Calculated results with some random noise added

* c-boron nitride, pair made of C incorporated on the B sublattice and O incorporated on the N sublattice: approximate HSE06 binding energy (positive if they attract) (between neutral defects) 3.72 eV
* cubic carbon (C) [Fd$\bar{3}$m], pair made of Be on a lattice site and Mg on a lattice site: approximate HSE06 binding energy (positive if they attract) (between neutral defects) 6.74 eV
* quartz (silicon(IV) oxide) [P3$_2$21], pair made of C incorporated on the O sublattice and Ga incorporated on the Si sublattice: approximate HSE06 (remark: C_O–Ga_Si can rearrange into a lower defect) binding energy (positive if they attract) (C_O(0) + Ga_Si(-1) → C_O–Ga_Si(-1)) 0.06 eV
* zinc-blende CdTe [F-43m], In on Cd's site next to In on Cd's site: approximate HSE06 binding energy (positive if they attract) (Fermi level at the valence band's top) -0.49 eV
* 4H-carborundum, pair made of B incorporated on the C sublattice and a Si antisite on the C site: approximate HSE06 binding energy (positive if they attract) (between neutral defects) 0.95 eV
* fluorite calcium difluoride, pair made of a Ca vacancy defect and a H interstitial: approximate HSE06 binding energy (positive if they attract) (v_Ca(-2) + H_i(+1) → v_Ca–H_i(-1)) 1.68 eV
* 2H-aluminium nitride, pair made of Be incorporated on the Al sublattice and an Al vacancy defect: approximate HSE06 (remark: Be_Al–v_Al can rearrange into a lower defect; v_Al can rearrange into a lower defect) binding energy (positive if they attract) (Be_Al(-1) + v_Al(-1) → Be_Al–v_Al(-2)) 0.35 eV
* m-zirconium(IV) oxide, pair made of La incorporated on the Zr sublattice and Si incorporated on the Zr sublattice: approximate HSE06 binding energy (positive if they attract) (La_Zr(-1) + Si_Zr(+1) → La_Zr–Si_Zr(0)) 1.2 eV
* wurtzite zinc monoxide, pair made of N incorporated on the O sublattice and a Zn vacancy defect: approximate HSE06 (remark: N_O–v_Zn can rearrange into a lower defect) binding energy (positive if they attract) (between neutral defects) 2.16 eV
* hexagonal gallium mononitride, pair made of Al incorporated on the Ga sublattice and In incorporated on the Ga sublattice: approximate HSE06 binding energy (positive if they attract) (Fermi level at mid-gap) -0.38 eV
* zinc-blende gallium monophosphide [F$\bar{4}$3m], pair made of O incorporated on the P sublattice and a P vacancy defect: approximate HSE06 (remark: the host may rearrange around O_P–v_P(+2); O_P–v_P can rearrange into a lower defect; v_P can rearrange into a lower defect) binding energy (positive if they attract) (Fermi level at the valence band's top) -0.39 eV
* β-Si3N4 [P63/m], Ti on Si's site next to a vacancy of N: approximate HSE06 binding energy (positive if they attract) (between neutral defects) 2.24 eV
* corundum (aluminum(III) oxide), pair made of Ge incorporated on the Al sublattice and a H interstitial: approximate HSE06 binding energy (positive if they attract) (between neutral defects) 1.93 eV
* α-quartz germanium(IV) oxide [P3$_1$21], pair made of Hf incorporated on the Ge sublattice and Y incorporated on the Ge sublattice: approximate HSE06 (remark: Hf_Ge–Y_Ge(-1) is lower with its parts further apart; Y_Ge can rearrange into a lower defect) binding energy (positive if they attract) (Fermi level at mid-gap) -0.69 eV
* wurtzite BeO [P63mc], Li on Be's site next to a vacancy of O: approximate HSE06 binding energy (positive if they attract) (Li_Be(-1) + v_O(+2) → Li_Be–v_O(+1)) 1.59 eV
* alpha-germanium, pair made of B on a lattice site and a F interstitial: approximate HSE06 binding energy (positive if they attract) (between neutral defects) 1.55 eV
* monoclinic gallium sesquioxide, pair made of Al incorporated on the Ga sublattice and C incorporated on the O sublattice: approximate HSE06 binding energy (positive if they attract) (Al_Ga(0) + C_O(-2) → Al_Ga–C_O(-2)) -0.7 eV
* cubic Sc2O3 [Ia-3], F on O's site next to Si on Sc's site: approximate HSE06 binding energy (positive if they attract) (between neutral defects) 1.2 eV
* zircon-type hafnium(IV) silicate, pair made of La incorporated on the Hf sublattice and N incorporated on the O sublattice: approximate HSE06 binding energy (positive if they attract) (La_Hf(-1) + N_O(-1) → La_Hf–N_O(-2)) -0.18 eV
* baddeleyite-type hafnium(IV) oxide, pair made of an O interstitial and an O interstitial: approximate HSE06 binding energy (positive if they attract) (O_i(-2) + O_i(0) → O_i–O_i(-2)) -0.1 eV
* diamond cubic elemental silicon [Fd$\bar{3}$m], pair made of N on a lattice site and a F interstitial: approximate HSE06 binding energy (positive if they attract) (Fermi level at mid-gap) 2 eV
* HfZrO4 [Pc], La on Hf's site next to Y on Zr's site, an ordered alloy: approximate HSE06 (remark: the host may rearrange around La_Hf–Y_Zr(+2); the host may rearrange around La_Hf(+2); the host may rearrange around Y_Zr(+1)) binding energy (positive if they attract) (Fermi level at the host's own trapped hole's level) 0.56 eV
* monoclinic indium gallium zinc oxide (InGaZnO$_4$) [P2/m], pair made of N incorporated on the O sublattice and a Ga vacancy defect, ordered alloy: approximate HSE06 (remark: the host may rearrange around N_O–v_Ga(+1); the host may rearrange around v_Ga(0); v_Ga can rearrange into a lower defect) binding energy (positive if they attract) (N_O(+1) + v_Ga(0) → N_O–v_Ga(+1)) 5.23 eV
* zinc-blende gallium monoarsenide, pair made of Se incorporated on the As sublattice and a H interstitial: approximate HSE06 binding energy (positive if they attract) (between neutral defects) 2.06 eV